Machine-learning estimates, not calculations

Formula; Space group; System; Method; Result
bixbyite In2O3; -; complex of one Cl atom in place of a host O atom and the Zn_In substitutional defect at nearest-neighbour separation; ML-HSE06; E_B (neutral) 2.89 eV
4H-SiC; -; complex of O substituting for C and substitutional Pt on the C site at nearest-neighbour separation; ML-estimated HSE06; charge-conserving binding energy for O_C(0) + Pt_C(-2) → O_C–Pt_C(-2) 1.46 eV
bulk 2H-MoS2; -; Li at a site normally held by Mo and substitutional Br on the S site on neighbouring sites; ML-estimated HSE06; energy gain upon Br_S(+1) + Li_Mo(-3) → Br_S–Li_Mo(-2) 1.7 eV
wurtzite GaN; -; Ge_Ga-I_N pair; surrogate HSE06; binding energy evaluated at the valence band's top -1.18 eV
diamond-cubic Ge; Fd-3m; S substituting for Ge next to an extra, interstitial K atom; estimated HSE06; binding energy (positive if they attract) (Fermi level at mid-gap) 0.61 eV
alpha-Al2O3; R-3c; V_Al defect in the first coordination shell of one Ta atom in place of a host Al atom; estimated HSE06; stabilization energy of the pair in Ta_Al(0) + v_Al(-3) → Ta_Al–v_Al(-3) 0.59 eV
litharge-type SnO; -; nearest-neighbour pair of one Na atom in an interstitial position and one S atom in place of a host O atom; ML-predicted HSE06; binding energy with pair and constituents neutral 0.1 eV
bulk hexagonal BN; -; nearest-neighbour pair of substitutional B on the N site and Ga occupying one B site; ML-estimated HSE06; binding energy of the complex formed via B_N(-1) + Ga_B(0) → B_N–Ga_B(-1) 0.8 eV